Machine-learning estimates, not calculations

| Formula | Case | Functional | Binding energy (positive if they attract) (Fermi level at mid-gap) [eV] |
|---|---|---|---|
| ferroelectric orthorhombic HfO2 | calcium in place of one hafnium atom paired with sulfur at an oxygen site | estimated HSE06 | 0.24 |